Surrogate-model predictions

1. P4/mbm Mo3B2(110) on top of P2_12_12_1 BeO2H2(101): ML-r2SCAN+rVV10 (remark: this method failed a lab check: work of separation) work of separation 0.8 J m⁻²
2. Pm-3m Sc3InN(100) on top of Pnma SrY2O4(001): ML-r2SCAN+rVV10 (remark: this method failed a lab check: work of separation) work of separation 1.63 J m⁻²
3. interface between TiAl(101) and N-terminated Ta2N(11−21) (ε-Fe2N structure): ML-r2SCAN+rVV10 (remark: this method has passed no lab check, and failed one on pairs that react) work of separation 3.38 J m⁻²
4. P4/mmm TiAl(110) on top of Ama2 Sr2GeSe4(010): ML-r2SCAN+rVV10 (remark: this method failed a lab check: work of separation) work of separation 1.09 J m⁻²
5. P21/c Sr2B2O5(101) on P3221 SiO2(10-10): ML-r2SCAN+rVV10 work of separation 0.93 J m⁻²
6. Fm-3m SrCl2(110) on top of I222 Ag2BaSnSe4(001): ML-r2SCAN+rVV10 work of separation 0.45 J m⁻²
7. Fm-3m Co2MnGa(100) on top of P4/nmm PrOCl(001): ML-r2SCAN+rVV10 (remark: this method failed a lab check: work of separation) work of separation 0.93 J m⁻²
8. Fm-3m Au(110) on Fm-3m KI(100): ML-r2SCAN+rVV10 (remark: this method failed a lab check: work of separation) work of separation 0.55 J m⁻²
9. Pm-3n Mo3Ge(111) on P21/m Pt6Si5(001): ML-r2SCAN+rVV10 work of separation 4.29 J m⁻²
10. Cmcm Zr3AlN(010) on top of Fm-3m PbSe(100): ML-r2SCAN+rVV10 (remark: this method failed a lab check: work of separation) work of separation 2.65 J m⁻²
11. I-43d Sc4C3(110) on top of Fm-3m Cs2GeF6(110): ML-r2SCAN+rVV10 work of separation 0.91 J m⁻²
12. interface between Be(0001) and TiC(110) (rock salt structure): ML-r2SCAN+rVV10 (remark: this method has passed no lab check, and failed one on pairs that react) work of separation 4.54 J m⁻²
13. Pm-3m YAg(110) on top of R-3m NaInSe2(11-20): ML-r2SCAN+rVV10 (remark: this method failed a lab check: work of separation) work of separation 1.86 J m⁻²
14. interface between Ir(001) and V2C(111) (ζ-Fe2N structure): ML-r2SCAN+rVV10 (remark: this method has passed no lab check, and failed one on pairs that react) work of separation 5.18 J m⁻²
15. C2/m TiO(001) on top of P4_2/mnm MoO2(101): ML-r2SCAN+rVV10 work of separation 2.84 J m⁻²
16. Pm-3m PrCd(111) on P-3m1 MgI2(0001): ML-r2SCAN+rVV10 (remark: this method failed a lab check: work of separation) work of separation 0.39 J m⁻²
17. Pm-3m Ni3Ge(100) on top of P-62m CaAgP(10-10): ML-r2SCAN+rVV10 (remark: this method failed a lab check: work of separation) work of separation 3.43 J m⁻²
18. I4_1md NbP(101) on top of P6_3/mmc BaAgP(11-20): ML-r2SCAN+rVV10 (remark: this method failed a lab check: work of separation) work of separation 1.74 J m⁻²
19. Pna2_1 MgGeN2(010) on top of F-43m ZnS(110): ML-r2SCAN+rVV10 work of separation 0.74 J m⁻²
20. Fd-3m Si(100) on top of I-4 ZnIn2Se4(001): ML-r2SCAN+rVV10 work of separation 1.51 J m⁻²
21. Fd-3m TiW(100) [bcc (100)] on top of Pnnm CuSe2(101): ML-r2SCAN+rVV10 work of separation 4.64 J m⁻²
22. P-6m2 TaN(10-10) on top of Pm-3m ScAl3(110): ML-r2SCAN+rVV10 work of separation 2.63 J m⁻²
23. interface between NiAl(110) and VN(110) (rock salt structure): ML-r2SCAN+rVV10 (remark: this method has passed no lab check, and failed one on pairs that react) work of separation 3.13 J m⁻²
24. R-3m PtCoO2(0001) on top of Pm-3m CsPbCl3(100): ML-r2SCAN+rVV10 (remark: this method failed a lab check: work of separation) work of separation 1.81 J m⁻²